Estimates, from a fitted model

For each compound: ML-estimated bandgap [eV]; ML-estimated melting point [K]; ML-estimated heat of formation [eV/atom]; ML-estimated total thermal conductivity [W/(m K)]; ML-estimated volume per atom [Å³]
Ag3ClF6 = 3.26 524 -1.00 0.444 15.20
Ti0.9Sn0.1S2 = 0.69 1344 -1.35 3.35 19.55
Hf3TlHO8 = 3.51 1759 -2.90 1.99 11.89
Li0.5Zn0.32Ge1.68Ga0.5N3 = 3.42 1676 -0.49 11.6 11.52
trigonal BaZn2Sb1.8P0.2 (P-3m1, No. 164) = 0.12 1282 -0.63 1.38 27.5
Re2Mo4S8 = 1.09 1681 -0.79 8.9 17.25
Cu2NiGeSe4 = 1.12 944 -0.31 2.06 20.9
cerium oxyfluoride = 3.10 2379 -4.15 4.32 15.42
Y5Cd2AgS10 = 2.39 1625 -1.82 1.72 23.1
Gd0.2Zr0.8Cl4 = 4.18 685 -2.09 1.07 28.1
Ba0.2Sr0.8MnO3 = 2.33 1807 -2.58 2.60 12.10
InAlO3 (P61) = 4.26 2147 -2.67 10.5 10.69
orthorhombic LiTmS2 (Pna2_1, No. 33) = 3.61 1816 -2.09 3.06 20.2
Rb2PtSe8 = 1.50 821 -0.53 0.78 28.9
Cs3Sb0.09Bi1.91Br9 = 2.58 953 -1.36 0.231 38.5
BaAgAuGeS4 = 2.03 1121 -0.88 0.54 24.0